# Estimates from a network trained on simulations for materials that may not exist (not simulated directly)

- glassy Hf₀.₃₅Zr₀.₃₅Al₀.₃O₁.₈₅: ML-r²SCAN+rVV10 (remark: a learned potential made the glass) ΔEf -3.57 eV/atom
- In₈Zr(112̄0) surface (P3̄1m, #162): ML-r²SCAN surface energy per unit area 0.51 J/m^2
- Bi₃Nd (I4/mmm, #139): ML-r²SCAN+rVV10 average linear thermal expansion coefficient at 300 K 16.9 ppm/K
- Sr3V5O12 (I41/acd): ML-r²SCAN+U electron effective mass 13.0 m_0
- Pd₂Y (I4/mmm, #139): ML-r²SCAN, quasi-harmonic to first order mean linear thermal expansion coefficient at 300 K from r2SCAN 13.1 ppm/K
- calcium cyanamide(101̄7) surface (R3̄m, #166), from the bulk band edges: ML-r²SCAN E_vac − E_VBM 4.95 eV
- Hf2Au on H-terminated diamond(111): ML-r²SCAN with HSE06 band edges (remark: this method failed a lab check) φBn 4.73 eV
- Ti₅Zn₂N₈(0 1 0) surface (Pmn2₁, #31): ML-r²SCAN E_vac − E_VBM 5.23 eV
- ZnCu₅Ni₅CoH₆(1 1 0) surface (Pmmm, #47): ML-RPBE RPBE-calculated adsorption energy E_ads for NH₂ -0.01 eV
- monolayer antimonene supported on Bi(011̄2): ML-r²SCAN+rVV10 work of adhesion W_adh for rigid separation 0.34 J/m^2
- Zn₂Be₂Si (P3̄m1, #164): ML-r²SCAN room-temperature resistivity 9.0 μΩ cm
- LaNi₅/c-BN(110) interface: ML-r²SCAN interface energy E_int 3.21 J/m^2